Learned estimates of DFT results for real and hypothetical materials (not simulated directly):

Calculations on the (100) surface of Na2LuBr5 in C2 with ML-r2SCAN+rVV10 yield an ionisation energy of 7.28 eV.
With ML-r2SCAN, we obtain for the (10-10) surface of Sr3ZnSb2O9 in P63/mmc an ionisation energy of 5.22 eV.